Machine-learning estimates, not calculations

ML-r²SCAN+rVV10 run on HfRu (111)/GaAs (111)A interface (remark: this method failed a lab check: work of separation) finished: work of separation W_sep = 3.34 J/m2
ML-r²SCAN+rVV10 run on TiGa₃ (101)/Cu₂CdSiTe₄ (110) interface (remark: this method failed a lab check: work of separation) finished: work of separation W_sep = 1.32 J/m2
ML-r²SCAN+rVV10 run on PtSe₂ (0001)/BaAg₂ (112) interface finished: work of separation W_sep = 1.06 J/m2
ML-r²SCAN+rVV10 run on Pnma SrRuO3(010) on P63mc MoN(10-10) finished: work of separation W_sep = 3.62 J/m2
ML-r²SCAN+rVV10 run on TlInS₂ (0001)/Cu₂ZnGeSe₄ (101) interface finished: work of separation W_sep = 0.28 J/m2
ML-r²SCAN+rVV10 run on Be (10-11)/Cu₂CdSiSe₄ (010) interface (remark: this method failed a lab check: work of separation) finished: work of separation W_sep = 0.89 J/m2
ML-r²SCAN+rVV10 run on Au(001) on NiGe(210) (MnP structure) (remark: this method has passed no lab check, and failed one on pairs that react) finished: work of separation W_sep = 2.21 J/m2
ML-r²SCAN+rVV10 run on R-3c TeO3(0001) on Pna21 BeSiN2(100) finished: work of separation W_sep = 3.18 J/m2
ML-r²SCAN+rVV10 run on Al(001) on Sc2Si2O7(110) (thortveitite structure) (remark: this method failed a lab check: a work of adhesion's change between two substrates) finished: work of separation W_sep = 0.65 J/m2
ML-r²SCAN+rVV10 run on NiSb (0001)/RbSmO₂ (10-11) interface (remark: this method failed a lab check: work of separation) finished: work of separation W_sep = 1.01 J/m2
ML-r²SCAN+rVV10 run on Fm-3m Cu(100) on R-3 CaSnF6(01-12) (remark: this method failed a lab check: work of separation) finished: work of separation W_sep = 0.56 J/m2
ML-r²SCAN+rVV10 run on Pm-3m HoTl(110) on Pnma Ru2Si(100) finished: work of separation W_sep = 3.73 J/m2
ML-r²SCAN+rVV10 run on TiRu (110)/CuGaS₂ (110) interface (remark: this method failed a lab check: work of separation) finished: work of separation W_sep = 2.49 J/m2
ML-r²SCAN+rVV10 run on YSe (100)/KNbO₃ (100) interface (remark: this method failed a lab check: work of separation) finished: work of separation W_sep = 0.63 J/m2
ML-r²SCAN+rVV10 run on TaSi₂ (0001)/TbMg (111) interface finished: work of separation W_sep = 2.69 J/m2
ML-r²SCAN+rVV10 run on Y₃Ge₅ (001)/CrSb (10-10) interface finished: work of separation W_sep = 1.46 J/m2